Estimates, from a fitted model

As for Cu3NaSr2Se5, its ML-estimated band gap is 1.01 eV.